Values estimated by a neural network for known or invented materials:

MgCoMnF6 (space group P-31c), (10-12) surface, from the bulk band edges | ML-HSE | IP: 7.76 eV
In0.6875Al0.3125As0.4375P0.5625/AlAs0.3125Sb0.6875 on InP(110) | ML-HSE06 with spin–orbit coupling (remark: this method failed a lab check) | barrier height for electrons going from the first layer to the second layer: 0.31 eV
Y2NiF8 (011) surface (space group P2_1/c), from the bulk band edges | ML-HSE | IP: 9.44 eV
CdDy2S4 (space group Fd-3m) | ML-r2SCAN+rVV10 | isotope-pure κ_ph at T = 300 K, averaged over directions (BTE, r2SCAN): 5.6 W/(m·K)
Bi5In (space group Cmmm) | ML-r2SCAN+rVV10 | estimated E_g: 0.00 eV
ZrGa2LaCo2Si2BO14 (space group C2) | ML-HSE | ΔE_f: -2.59 eV per atom
t-ZrO2(100)/hexagonal MoS2(0001) junction | ML-r2SCAN+rVV10 (remark: this method failed a lab check) | work of separation: 0.50 J/m2
Zn2W (311) surface (space group Fd-3m) | ML-r²SCAN | workfunction: 4.44 eV
amorphous Sn56Lu31As13 oxide | ML-r2SCAN with HSE06's shift (remark: a learned potential made the glass; this method failed a lab check) | estimated optical gap E_opt from Tauc extrapolation: 3.05 eV
Nb3Ca5O12F (space group P-1) | ML-r²SCAN | low-frequency dielectric constant: 13.3
non-crystalline 78.9SiO2-8.1Y2O3-13GeO2 (mol%) | ML-r2SCAN+rVV10 (remark: a learned potential made the glass) | density (d): 2.88 g/cc
Ga0.6875Al0.3125P/GaSb0.375As0.625 heterojunction (substrate: GaP(110)) | ML-HSE06 with spin–orbit coupling (remark: this method failed a lab check) | barrier height for electrons going from the first layer to the second layer: -0.30 eV
non-crystalline C91Hf9 | ML-r²SCAN (remark: a learned potential made the glass) | density (d): 5.92 g/cc
Mn2AcO6 (11-22) surface (space group P-31m) | ML-RPBE | RPBE E_ad(CO): -0.50 eV
Ru2Bi4O11 (space group P-1) | ML-r2SCAN+rVV10 | isotope-pure κ_ph at T = 300 K, averaged over directions (BTE, r2SCAN): 1.87 W/(m·K)
Cu2O(110) on top of LaOS(201) | ML-r2SCAN+rVV10 with HSE06 band edges | barrier height for holes going from the film to the substrate: -0.02 eV
LaIn0.25Lu0.75O3/NaTaO3 on BiScO3(001) | an ML model of a dielectric-dependent hybrid with spin–orbit coupling (remark: this method failed a lab check) | barrier height for holes going from the first layer to the second layer: 0.41 eV
fcc metallic rhodium, Ag at infinite dilution | ML-r²SCAN | enthalpy of solution from the pure element: 1.13 eV
N10H24Ga2I6Se2 (space group P-1) | ML-r2SCAN+rVV10 | m_e*: 0.72 m0
Yb(110) on top of KLaO2(10-14) | ML-r2SCAN+rVV10 with HSE06 band edges (remark: this method failed a lab check) | E_c − E_F at the interface: 0.65 eV
CaLaFrI6 (space group P312) | ML-r2SCAN+rVV10 | estimated E_g: 3.60 eV
Ge(SO3)2 (space group P21/c), P on Ge's site, in the growth that favours it most | ML-r2SCAN with HSE06 band edges (remark: further charges may be stable) | ΔH_f (E_F = E_VBM + E_g/2): 1.11 eV
Au-doped Ir at 400 K | ML-r²SCAN | free energy change per solute atom on segregation from the bulk to grain boundaries: -0.74 eV
Zn2CdSe3 (space group Cmc2_1) | ML-HSE | estimated E_g: 2.12 eV